GaAs₀.₆₂₅Sb₀.₃₇₅–In₀.₃₇₅Al₀.₅₆₂₅Ga₀.₀₆₂₅As heterointerface, coherently strained to (001)-oriented InAs by ML-HSE06 + spin-orbit coupling (remark: this method failed a lab check) → hole barrier from the first layer into the second 0.55 eV
tetragonal LaCuOSe (102) covered by cubic CaSe (100) by ML-r²SCAN+rVV10 with HSE06 band edges → valence offset (film less substrate) -0.68 eV
Ge1 O9 Si2 Sn2 Tc1 (space group I222, #23) by ML-r²SCAN and r²SCAN+rVV10 → static dielectric constant 16.6
As14 La8 Mo9 P4 Zr3 (space group Pmm2, #25), (010)-oriented surface by ML-RPBE → adsorption energy of OH by RPBE -1.31 eV
a-Hf₂₉.₆Ba₅.₆O₆₄.₈ by ML-r²SCAN+rVV10 (remark: a learned potential made the glass) → Young's modulus 116 GPa
ScHfAs (scandium hafnium arsenide) (space group P4/nmm, #129) by ML-r²SCAN → plasma frequency 3.60 eV
Ca-Ni-In compound CaNiIn₆ (space group P4/mmm, #123) by ML-r²SCAN → formation energy -0.26 eV per atom
tetragonal Nb₄O₅ (100) deposited on cubic La₂Hf₂O₇ (110) by ML-r²SCAN+rVV10 with HSE06 band edges (remark: this method failed a lab check) → electron barrier 2.00 eV
a-Hf₁₉.₉Mg₈.₇Zr₇.₆O₆₃.₈ by ML-r²SCAN with HSE06's shift (remark: a learned potential made the glass; this method failed a lab check) → predicted Tauc gap 5.42 eV
Ce9 N1 O3 S6 Sb2 (space group Cmm2, #35) by ML-HSE → predicted band gap 0.25 eV
a-Hf–Sn–O–N (35.4 at.% Hf, 3.1 at.% Sn, 30.8 at.% O and 30.8 at.% N) by ML-r²SCAN+rVV10 (remark: a learned potential made the glass) → formation energy -2.57 eV/atom
a-Hf–Sc–Al–O–N (26.4 at.% Hf, 9.3 at.% Sc, 4.9 at.% Al, 29.7 at.% O and 29.7 at.% N) by ML-r²SCAN (remark: a learned potential made the glass) → static dielectric constant 22.8